A fitted model's guesses for possibly hypothetical materials:

Within ML-r²SCAN, Mo2Ir6Pt13Rh3 in F-43m is found to have an intrinsic resistivity at 300 K of 35 uOhm cm.
Tb2AgSb4Pd2 in P-4m2 was studied in ML-r²SCAN, where its intrinsic resistivity at 300 K equals 37 uOhm cm.
Mo2AgB2 in Immm was studied in ML-r²SCAN, where its intrinsic resistivity at 300 K equals 23 uOhm cm.
Within ML-r²SCAN, Co4SiTe3 in Cmm2 is found to have an intrinsic resistivity at 300 K of 57 uOhm cm.
Within ML-r²SCAN, Hf5Al2C3 in R-3m is found to have an intrinsic resistivity at 300 K of 19 uOhm cm.
Co3Te2P7Ir6Au12 in R3m was studied in ML-r²SCAN, where its intrinsic resistivity at 300 K equals 43 uOhm cm.
Within ML-r²SCAN, Pt3Ge7 in Cmmm is found to have an intrinsic resistivity at 300 K of 41 uOhm cm.
Within ML-PBEsol+SOC, LuZr2Fe17Co2 in Fd-3m is found to have an intrinsic resistivity at 300 K of 39 uOhm cm.
VK2 in Immm was studied in ML-PBEsol, where its intrinsic resistivity at 300 K equals 24 uOhm cm.
Within ML-r²SCAN, ZnSi14Ni6Pd3 in Fm-3m is found to have an intrinsic resistivity at 300 K of 17 uOhm cm.
Within ML-r²SCAN, TbRu2Si2 in I4/mmm is found to have an intrinsic resistivity at 300 K of 14 uOhm cm.
TiPt3 in Pm-3m was studied in ML-PBEsol+SOC, where its intrinsic resistivity at 300 K equals 18 uOhm cm.
Ti2NH in P6_3/mmc was studied in ML-PBEsol, where its intrinsic resistivity at 300 K equals 21 uOhm cm.
Within ML-r²SCAN, Y3CaO in Pm-3m is found to have an intrinsic resistivity at 300 K of 39 uOhm cm.
Y2Mg12N3 in R-3m was studied in ML-PBEsol, where its intrinsic resistivity at 300 K equals 13 uOhm cm.
Ca3InC in Pm-3m was studied in ML-PBEsol+SOC, where its intrinsic resistivity at 300 K equals 45 uOhm cm.
NiZnP in F-43m was studied in ML-PBEsol+SOC, where its intrinsic resistivity at 300 K equals 14 uOhm cm.
Within ML-PBEsol, Rh3Pt5 in Cmmm is found to have an intrinsic resistivity at 300 K of 10 uOhm cm.
Hf2Cu in I4/mmm was studied in ML-r²SCAN, where its intrinsic resistivity at 300 K equals 27 uOhm cm.
Pu2Pt8B in Pm was studied in ML-r²SCAN, where its intrinsic resistivity at 300 K equals 68 uOhm cm.
Within ML-r²SCAN, Ca3Y3Al4Ga6 in Cm is found to have an intrinsic resistivity at 300 K of 54 uOhm cm.
Within ML-r²SCAN, Ba2YCd4Pb7 in C2/m is found to have an intrinsic resistivity at 300 K of 84 uOhm cm.
Within ML-r²SCAN, Hf11Cr5B8C9 in Cm is found to have an intrinsic resistivity at 300 K of 64 uOhm cm.
Zr3Al9Ga8CoRh3 in Pm was studied in ML-r²SCAN, where its intrinsic resistivity at 300 K equals 38 uOhm cm.